# Neural-network predictions for real and hypothetical materials

We ran ML-r²SCAN shifted to the HSE06 gap on Cs2Rb2Fe2Bi4Se11 (space group R-3m) and found that its refractive index at long wavelengths is 3.02.
We ran ML-r²SCAN shifted to the HSE06 gap on Cu5(BF4)F4 (space group I-4) and found that its refractive index at long wavelengths is 1.77.